Neural-network predictions (not calculations)

* Pt93P7 glass: ML-r2SCAN (remark: a learned potential made the glass; the modulus is about 15% above a fully relaxed glass's) Young's modulus E 98 GPa
* Al16In8Se9O27 (Cmc21): ML-r2SCAN (remark: without LO-TO splitting) highest Γ-point phonon frequency 950 cm⁻¹
* KSrMnO4 (P-1): ML-PBEsol+U optical dielectric constant 3.54
* Sr4As4Ge19(112) (I-42m): ML-r2SCAN surface energy γ 0.70 J m-2
* TiRuNiPt (Pmmm): ML-r2SCAN predicted band gap 0.00 eV
* monolayer GeSe on Au(111): ML-r2SCAN+rVV10 work of separation without relaxation 0.89 J m-2
* Gd3H6C2Cl13 (P212121): ML-r2SCAN E_f -1.49 eV atom⁻¹
* Al3CuMoHf (R3m): ML-r2SCAN elastic shear modulus 110 GPa
* BaMnO3 (barium manganite) (R-3m): ML-r2SCAN+U (remark: without LO-TO splitting) highest Γ-point phonon frequency 702 cm⁻¹
* In(001) (I4/mmm)/BiOCl(001) (P4/nmm) interface: ML-r2SCAN+rVV10 with HSE06 band edges (remark: this method failed a lab check) n-type Schottky barrier height -0.37 eV
* Ag2Th2Dy6GeS15 (P-1): ML-r2SCAN ε(0) 22.9
* Tl(0001) on top of YF3(001): ML-r2SCAN+rVV10 with HSE06 band edges n-type Schottky barrier height 3.84 eV